Machine-learning estimates, not calculations

| Crystal | Functional | Work of separation W$_{sep}$ [J/m2] |
|---|---|---|
| R-3m BaSiF6(11-20) on Pmn21 Cu2HgSiS4(010) | ML-r²SCAN+rVV10 | 0.24 |
| hexagonal Cd (10$\bar{1}$0) grown on D03-ordered Fe$_3$Al (110) | ML-r²SCAN+rVV10 | 2.15 |
| P63/mmc K3Bi(10-10) on R3m MoS2(0001) | ML-r²SCAN+rVV10 | 0.34 |
| hexagonal NbSi$_2$ (0001) grown on hexagonal Hf$_5$Al$_3$N (0001) | ML-r²SCAN+rVV10 | 3.75 |